Neural-network predictions for materials that may not exist (not simulated directly)

orthorhombic Ca₂TmNbO₆(100) (space group Imm2) was studied in ML-r2SCAN (remark: 4f levels left out), where its valence band maximum below the vacuum level equals 5.64 eV. Within ML-r2SCAN+rVV10, triclinic Cs₆Ta₅PuOCl₂F₃₂ (space group P1) is found to have a shear modulus G of 7.1 GPa. Within ML-r2SCAN+rVV10, amorphous Zr₄₄B₄₀H₁₆ (at.%, density 2.203 g/cm³) (remark: a learned potential made the glass) is found to have a modulus of elasticity in tension of 163 GPa. tetragonal Ti₃Ge(110) on top of tetragonal AgInSe₂(110) was studied in ML-r2SCAN+rVV10 with HSE06 band edges (remark: this method failed a lab check), where its Schottky barrier to the conduction band equals -0.22 eV. tetragonal TiGa₃(112) on top of rock-salt MgO(100) was studied in ML-r2SCAN+rVV10 with HSE06 band edges (remark: this method failed a lab check), where its Schottky barrier to the conduction band equals 3.06 eV. Within ML-r2SCAN, TiZrIr2 (space group I4/mmm) is found to have a ΔEf of -0.90 eV/atom. Within ML-HSE06, a v(Te) center in rhombohedral TlAgBi₂Te₄ (space group R-3m) (remark: further charges may be stable) is found to have a (+1/0) charge transition level above the VBM of 0.52 eV. The (010) surface of MgGe3O7 (space group P-1) was studied in ML-r2SCAN, where its valence band maximum below the vacuum level equals 7.62 eV. Within ML-r2SCAN, orthorhombic Al₈Zn₃Cu₃Ni₂ (space group Amm2) is found to have a predicted VBM–CBM gap of 0.00 eV. Within ML-r2SCAN, the Zr–P antisite pair in hexagonal ZrP₂ (space group P6₂22) (charge: 0) is found to have a formation energy of a close antisite pair of 4.43 eV. tetragonal Ca₅Hg₂Ga(111) (space group I4/mcm) was studied in ML-r2SCAN, where its γ_surf equals 0.66 J m-2. Within ML-r2SCAN, orthorhombic Rb₂TiO₃(101) (space group Pnma) is found to have a γ_surf of 0.39 J m-2. rhombohedral Cu₄P₃(0001) (space group R-3m) was studied in an ML model of the study of adsorption in HSE06 (starting from r2SCAN's structures), where its E_ads(H) from HSE06 equals -0.19 eV. Al₀.₈₇₅In₀.₁₂₅As/AlP₀.₄₃₇₅As₀.₅₆₂₅ on AlAs₀.₆₈₇₅P₀.₃₁₂₅(001) was studied in ML-HSE06 with spin–orbit coupling (remark: this method failed a lab check), where its conduction band offset ΔEc (positive if lower in the first layer) equals -0.15 eV. Within ML-HSE06, amorphous Ge₃₀Si₅Se₆₅ (at.%) (remark: a learned potential made the glass) is found to have a predicted band gap excluding tail states of 2.21 eV. a Ru(0001) contact to 1L-GeS was studied in ML-r2SCAN+rVV10, where its Wad (unrelaxed) equals 2.50 J m-2. Cmc21 Ge2ON2(010) on R-3m RbHoS2(11-20), fit 2 was studied in ML-r2SCAN+rVV10 with HSE06 band edges (remark: 4f levels left out), where its valence band offset ΔEv (positive if lower in the substrate) equals -1.08 eV. tetragonal La₂Ir₂Al (space group P4/mbm) was studied in ML-r2SCAN, where its bulk modulus B0 equals 98 GPa. Within ML-HSE06 with spin–orbit coupling, In₀.₁₈₇₅Ga₀.₈₁₂₅As₀.₃₇₅Sb₀.₆₂₅/Al₀.₇₅In₀.₂₅Sb on InAs(001) (remark: this method failed a lab check) is found to have a conduction band offset ΔEc (positive if lower in the first layer) of 0.82 eV. Ra2LaMoO6 (space group C2/m) was studied in ML-r2SCAN+U+rVV10 and HSE06, where its ε(0) equals 37.4. Ti₃Ir on c-BN(001) was studied in ML-r2SCAN, where its areal energy density of the interface equals 2.20 J m-2. Within ML-r2SCAN, NaCoTaO4 (space group P3) is found to have an ε∞ of 4.17. Within ML-r2SCAN+rVV10 with HSE06 band edges, F-43m InP(100) on P-62m CaAgP(10-10) is found to have a valence band offset ΔEv (positive if lower in the substrate) of -1.16 eV. Within ML-r2SCAN, monoclinic CaB₃N₄H(010) (space group P2₁/c) (from the bulk band edges) is found to have a valence band maximum below the vacuum level of 4.90 eV.